To the reader: each result here is what a machine-learned model estimates the named functional would give, not a calculation or measurement. Some random noise has been added.

System: a single As atom replacing Sb and a vacant Ga site on neighbouring sites in GaSb (F-43m); functional: ML-predicted HSE06; neutral-pair binding energy (positive when the pair is more stable than its separate neutral parts): about 0.13 eV.
The pair binding strength (energy by which the neutral pair lies below its separate neutral constituents) that ML-predicted HSE06 assigns to a single Zr interstitial next to the Ni_Cd substitutional defect in CdTe (F-43m) is 2.11 eV.
Result for substitutional N on the P site with H substituting for P as its nearest neighbour in InP, ML-predicted HSE06 level, neutral-pair binding energy (positive when the pair is more stable than its separate neutral parts): 0.40 eV.
The ML-predicted HSE06 value of the pair binding energy (energy of the isolated neutral defects minus that of the neutral pair) for ZrSiO4 with a single Cr interstitial sitting right next to a single Fe interstitial is 0.0 eV.
The ML-predicted HSE06 number for the binding energy of a vacancy on the N sublattice and Ga on the B sublattice in adjacent positions in the BN (P63/mmc) lattice (remark: all defects neutral) is 4.00 eV.
Question: For Te substituting for C in the first coordination shell of a single Zn interstitial in C, what is the binding energy (drop in energy from two distant neutral defects to one neutral pair) in ML-predicted HSE06? Answer: 0.92 eV.
